{"formula": "CaSnO3(001) (Pnma) with an YPt3(110) (Pm-3m) overlayer, lattice match 2", "xc": "ML-r2SCAN+rVV10", "interface dipole potential [eV]": -0.14}
{"formula": "InAs(110) (F-43m) with a Ni2Si(001) (Pnma) overlayer", "xc": "ML-r2SCAN+rVV10", "interface dipole potential [eV]": 0.29}
{"formula": "Ta2O5(100) (C2/c) with an InSb(110) (F-43m) overlayer, lattice match 2", "xc": "ML-r2SCAN+rVV10", "interface dipole potential [eV]": -0.29}
{"formula": "MoSe2(0001) (P6_3/mmc) with an YPd3(110) (Pm-3m) overlayer", "xc": "ML-r2SCAN+rVV10", "interface dipole potential [eV]": -0.30}
{"formula": "AgGaS2(101) (I-42d) with a CuAl(001) (C2/m) overlayer", "xc": "ML-r2SCAN+rVV10", "interface dipole potential [eV]": -0.49}
{"formula": "NaCl(100) (Fm-3m) with a Cr2AlC(0001) (P6_3/mmc) overlayer", "xc": "ML-r2SCAN+rVV10", "interface dipole potential [eV]": 2.39}
{"formula": "BaHfN2(001) (P4/nmm) with a Pd2Si(10-10) (P-62m) overlayer", "xc": "ML-r2SCAN+rVV10", "interface dipole potential [eV]": 3.40}
{"formula": "R-3m RbHoS2(0001) on Ia-3 Y2O3(110)", "xc": "ML-r2SCAN+rVV10", "interface dipole potential [eV]": -1.71}
{"formula": "BP(100) (F-43m) with a FeGa3(001) (P4_2/mnm) overlayer", "xc": "ML-r2SCAN+rVV10", "interface dipole potential [eV]": -1.07}
{"formula": "P6/mmm SrPd5(10-10) on Fm-3m PbS(100)", "xc": "ML-r2SCAN+rVV10", "interface dipole potential [eV]": 1.03}
{"formula": "Te(10-10) (P3_121) with a SnO2(110) (P4_2/mnm) overlayer", "xc": "ML-r2SCAN+rVV10", "interface dipole potential [eV]": 1.24}
{"formula": "ZnO(11-20) (P6_3mc) with an Al(110) (Fm-3m) overlayer", "xc": "ML-r2SCAN+rVV10", "interface dipole potential [eV]": -0.33}
{"formula": "CaNb2O6(010) (Pbcn) with a La2O3(0001) (P-3m1) overlayer", "xc": "ML-r2SCAN+rVV10", "interface dipole potential [eV]": -1.43}
{"formula": "SrZrO3(001) (Pnma) with a Ta2Se3(10-1) (P2_1/m) overlayer, lattice match 3", "xc": "ML-r2SCAN+rVV10", "interface dipole potential [eV]": 1.17}
{"formula": "Pm-3m ErMg(110) on Ama2 Sr2SnS4(010), fit 2", "xc": "ML-r2SCAN+rVV10", "interface dipole potential [eV]": 1.40}
{"formula": "CaO2(001) (I4/mmm) with a SrCN2(01-12) (R-3m) overlayer, lattice match 2", "xc": "ML-r2SCAN+rVV10", "interface dipole potential [eV]": -0.21}
{"formula": "Li2O(111) (Fm-3m) with a PdTe(0001) (P6_3/mmc) overlayer", "xc": "ML-r2SCAN+rVV10", "interface dipole potential [eV]": 1.44}
{"formula": "Fm-3m CoSi2(111) on Pm-3m BaSnO3(100)", "xc": "ML-r2SCAN+rVV10", "interface dipole potential [eV]": 1.26}
{"formula": "RbF(100) (Fm-3m) with a Ta2GaC(0001) (P6_3/mmc) overlayer", "xc": "ML-r2SCAN+rVV10", "interface dipole potential [eV]": 3.87}
{"formula": "GeTe(100) (Fm-3m) with a Li2S(110) (Fm-3m) overlayer", "xc": "ML-r2SCAN+rVV10", "interface dipole potential [eV]": -0.68}
{"formula": "P4/mmm MnPt(101) on R-3m Bi2Te3(0001)", "xc": "ML-r2SCAN+rVV10", "interface dipole potential [eV]": 0.65}
{"formula": "LuNiSb(110) (F-43m) with a Sb(0001) (R-3m) overlayer", "xc": "ML-r2SCAN+rVV10", "interface dipole potential [eV]": 0.52}
{"formula": "C(110) (Fd-3m) with a NdCuS2(001) (P2_1/c) overlayer, lattice match 3", "xc": "ML-r2SCAN+rVV10", "interface dipole potential [eV]": -0.76}
{"formula": "Fd-3m Ge(100) on P-4m2 InGaSb2(100) [zincblende (110)]", "xc": "ML-r2SCAN+rVV10", "interface dipole potential [eV]": 0.22}
{"formula": "Si2N2O(100) (Cmc2_1) with a LaRhO3(110) (Pnma) overlayer, lattice match 3", "xc": "ML-r2SCAN+rVV10", "interface dipole potential [eV]": -4.54}
{"formula": "Pnma CaSc2O4(100) on P42/nmc HfO2(101)", "xc": "ML-r2SCAN+rVV10", "interface dipole potential [eV]": -1.55}
{"formula": "CdTe(110) (F-43m) with a La2O2S(0001) (P-3m1) overlayer", "xc": "ML-r2SCAN+rVV10", "interface dipole potential [eV]": -0.91}
{"formula": "VFeSb(110) (F-43m) with a MoO2(10-1) (P2_1/c) overlayer", "xc": "ML-r2SCAN+rVV10", "interface dipole potential [eV]": 0.84}
{"formula": "P63/mmc Hf(0001) on P63/mmc WSe2(0001)", "xc": "ML-r2SCAN+rVV10", "interface dipole potential [eV]": 0.32}
{"formula": "ScAlN2(100) (Pmc2_1) [wurtzite (11-20)] with a MgCl2(0001) (P-3m1) overlayer", "xc": "ML-r2SCAN+rVV10", "interface dipole potential [eV]": -0.44}
{"formula": "NaF(100) (Fm-3m) with a PtO2(110) (Pnnm) overlayer", "xc": "ML-r2SCAN+rVV10", "interface dipole potential [eV]": 1.89}
{"formula": "I4/mmm Bi2O2Se(101) on Cmc21 Cs2S3(010)", "xc": "ML-r2SCAN+rVV10", "interface dipole potential [eV]": 1.30}